# Approximate values from a learned model

| formula | symmetry | case | method | result |
|---|---|---|---|---|
| Sn2AlNbZr3O14 | Pm | - | ML-r2SCAN | ΔE_f -2.98 eV per atom |
| GaRu5Sc2Si2 | P4/mbm | (210) surface | ML-RPBE | ΔE_CO* (RPBE) -2.34 eV |